Estimated by a model fitted to DFT

Q: What does ML-estimated HSE06 give for the Y-on-Hf substitution immediately neighbouring a single Cd atom replacing Hf in monoclinic HfO2?
A: The stabilization energy of the pair in Cd_Hf(0) + Y_Hf(0) → Cd_Hf–Y_Hf(0) is 0.84 eV.